Estimates, from a fitted model

Columns: ML-estimated Debye temperature [K]; ML-estimated melting point T_m [K]; ML-estimated energy of formation [eV/atom]; ML-estimated highest optical phonon frequency [cm⁻¹]
Zr4Ag2Pd: 240, 1393, -0.30, 227
NbS$_{1.7}$O$_{0.3}$ (space group P6$_{3}$/mmc, no. 194): 290, 1510, -1.4, 557
mercury scandium sulfide HgSc2S4: 260, 1628, -1.6, 370
CdInF$_{5}$: 290, 1115, -2.6, 538
HfScPt: 220, 2015, -1.0, 229
ScV$_{2}$: 280, 1597, -0.02, 303
Y$_{2}$MgNi$_{9}$: 380, 1558, -0.34, 316
SrNiSb3: 220, 1141, -0.56, 209
Mo$_{0.96}$V$_{0.04}$: 450, 2717, -0.02, 279
Au$_{0.2}$Pd$_{0.8}$Te$_{2}$: 200, 981, -0.26, 184
SrS2As2: 240, 1061, -1.1, 349
Sc$_{2}$Sn: 340, 2118, -0.74, 259
MgPd$_{1.25}$P$_{0.05}$Sb$_{0.95}$: 260, 1296, -0.68, 274
SrCo2 (space group Fd-3m): 240, 1201, 0.10, 234
Ta3GeB2W14: 350, 2796, -0.12, 461